{"compound": "BaSrScSb2Au2", "space_group": "#164", "method": "ML-r2SCAN+rVV10", "reflectance at 550 nm [%]": 43.1}
{"compound": "MoOsIrPt", "space_group": "P2/m", "method": "ML-r2SCAN", "reflectance at 550 nm [%]": 65.7}
{"compound": "radium cadmium niobium oxide RaCdNb2O6", "space_group": "#123", "method": "ML-r2SCAN", "reflectance at 550 nm [%]": 8.2}
{"compound": "Sr-Ag-Zn compound SrAg3Zn", "space_group": "#194", "method": "ML-r2SCAN", "reflectance at 550 nm [%]": 73.2}
{"compound": "Ca3Mn20Sn3", "space_group": "P-3", "method": "ML-r2SCAN", "reflectance at 550 nm [%]": 49.1}
{"compound": "Ca-Ce compound CaCe2", "space_group": "#141", "method": "ML-r2SCAN", "reflectance at 550 nm [%]": 66.0}
{"compound": "Zr-Pt-Zn compound Zr6PtZn2", "space_group": "#189", "method": "ML-r2SCAN", "reflectance at 550 nm [%]": 57.4}
{"compound": "La-Mg-Co compound LaMg2Co9", "space_group": "#166", "method": "ML-r2SCAN", "reflectance at 550 nm [%]": 59.0}
{"compound": "Cu3SeAs", "space_group": "#186", "method": "ML-r2SCAN", "reflectance at 550 nm [%]": 24.8}
{"compound": "Ti2Ge2Se9", "space_group": "#11", "method": "ML-r2SCAN", "reflectance at 550 nm [%]": 36.5}
{"compound": "barium bismuth tin arsenide Ba2Bi4Sn3As", "space_group": "#115", "method": "ML-r2SCAN", "reflectance at 550 nm [%]": 56.6}
{"compound": "MgPd15Bi4", "space_group": "P4/mmm", "method": "ML-r2SCAN", "reflectance at 550 nm [%]": 66.4}